ML estimates for known or invented materials:

crystal & space group & case & functional & remark & ionization potential (IP) [eV] \\
\hline
(011) Mg$_7$Cd$_2$O$_9$ surface & Immm, No. 71 & - & ML-DFT-r2SCAN & - & 4.85 \\
(110) DyWN$_3$ surface & C2/c, No. 15 & - & ML-DFT-r2SCAN & 4f levels left out & 5.38 \\
(102) Ca$_8$AuAs$_5$ surface & I$\bar{4}$, No. 82 & - & ML-r²SCAN+rVV10 & - & 3.56 \\
(001) NiSnO$_3$ surface & Pnma, No. 62 & - & ML-r²SCAN+U & - & 6.56 \\
(11$\bar{2}$0) CdInPS surface & R3m, No. 160 & - & ML-r²SCAN+rVV10 & - & 5.74 \\
(01$\bar{1}$) Ca$_4$Nb$_2$O$_9$ surface & P$\bar{1}$, No. 2 & - & ML-DFT-r2SCAN & - & 5.65 \\
(001) AlPSe$_4$ surface & P222, No. 16 & - & ML-DFT-r2SCAN & - & 5.96 \\
(100) PdGeO$_4$ surface & I$\bar{4}$, No. 82 & - & ML-DFT-r2SCAN & - & 7.94 \\
(0001) HfTi$_3$Se$_2$O$_{13}$ surface & P$\bar{3}$1m, No. 162 & - & ML-DFT-r2SCAN & - & 7.53 \\
TaCN3 & R32 & (11-20) surface & ML-DFT-r2SCAN & - & 6.45 \\
(01$\bar{1}$5) Sc$_2$HfO$_4$S surface & R$\bar{3}$m, No. 166 & - & ML-DFT-r2SCAN & - & 5.60 \\
(10$\bar{1}$0) DyGaO$_3$ surface & P6$_3$cm, No. 185 & - & ML-DFT-r2SCAN & 4f levels left out & 5.76 \\
Cs3RbNa6GaP5 & C2 & (100) surface & ML-DFT-r2SCAN & - & 1.53 \\
Cd2SnGe3Te4Se2 & R3m & (11-23) surface & ML-r²SCAN+rVV10 & - & 4.98 \\
(110) ZnIn$_2$SiN$_4$ surface & Pmn2$_1$, No. 31 & - & ML-DFT-r2SCAN & - & 5.22 \\
(100) CsCdIBr$_2$ surface & P4/mmm, No. 123 & - & ML-DFT-r2SCAN & - & 6.35 \\
Zr4P2O13 & C2 & (20-1) surface & ML-DFT-r2SCAN & - & 7.59 \\
(11$\bar{2}$0) AgMgBeAlTe$_4$ surface & P3m1, No. 156 & - & ML-r²SCAN+rVV10 & - & 5.25 \\
(121) ErAlO$_3$ perovskite surface & - & - & ML-DFT-r2SCAN & 4f levels left out & 6.73 \\
(102) Nb$_2$WO$_8$ surface & Pmmn, No. 59 & - & ML-DFT-r2SCAN & - & 7.60 \\
KLaTe4 & P4/nbm & (001) surface & ML-r²SCAN+rVV10 & - & 1.69 \\
(100) C$_5$H$_6$O$_4$S$_3$ surface & C2/c, No. 15 & - & ML-DFT-r2SCAN & - & 5.23 \\
Gd2TmTa3O9 & C2221 & (101) surface & ML-DFT-r2SCAN & 4f levels left out & 3.58 \\
Sr6Y4Sc2O15 & Pm-3m & (110) surface & ML-r²SCAN+rVV10 & - & 4.17 \\
Al8O7Cl8 & Pmm2 & (110) surface & ML-r²SCAN+rVV10 & - & 6.18 \\
LiCs3ScSbO6 & P312 & (11-20) surface & ML-DFT-r2SCAN & - & 3.11 \\
SrCd2BeO4 & I-42m & (102) surface & ML-DFT-r2SCAN & - & 4.92 \\
(20$\bar{1}$) Al$_4$GeO$_8$ surface & C2/m, No. 12 & - & ML-DFT-r2SCAN & - & 8.55 \\
(11$\bar{2}$0) La$_6$CoGe$_2$S$_{14}$ surface & P3, No. 143 & - & ML-DFT-r2SCAN & - & 4.37 \\
Ta2NiO4Se2 & Amm2 & (100) surface & ML-r²SCAN+rVV10 & - & 5.94 \\
(112) Ba$_3$InS$_4$I surface & I4/mcm, No. 140 & - & ML-DFT-r2SCAN & - & 5.26 \\
(001) Sr$_{23}$HgSi$_8$O$_{40}$ surface & Pmm2, No. 25 & - & ML-DFT-PBEsol & - & 3.54 \\